ML estimates for possibly hypothetical materials (not simulated directly).

- gallium in silver at 850 K: ML-r²SCAN GB segregation free energy -0.19 eV
- BiTeO4 [C2], Cl on O's site, in the growth that favours it most: ML-r2SCAN with HSE06 band edges (remark: further charges may be stable) defect formation energy E^f for a mid-gap Fermi level 1.71 eV
- GaF3 (10-14) (R-3c) on CsCl (110) (Pm-3m): ML-r2SCAN+rVV10 with HSE06 band edges VBO (GaF3 relative to CsCl) -4.46 eV
- Pd (001)/Si-terminated FeSi-type CoSi (111): ML-r2SCAN+rVV10 (remark: this method failed a lab check) interfacial work of separation 4.02 J/m2
- Al0.0625Ga0.9375As0.75P0.25/InxAl1−xP (x = 0.125) on a (001) AlAs0.5625P0.4375 substrate: ML-HSE06 with spin–orbit coupling (remark: this method failed a lab check) CBO (In0.125Al0.875P relative to Al0.0625Ga0.9375As0.75P0.25) -0.43 eV
- Lu4GeTe3 [I4/mmm]: ML-r²SCAN shear modulus of elasticity 41.2 GPa
- TiFeC [Pnma]: ML-r²SCAN (remark: without LO-TO splitting) ω_max(Γ) 701 cm⁻¹
- Ta2CrB9 [P4/mmm]: ML-r²SCAN bulk modulus 267 GPa